# Estimates from a network trained on simulations for real and hypothetical materials

With ML-DFT-HSE06, we obtain for monoclinic CaGeP2 [C2/c] an electronic dielectric constant of 8.9.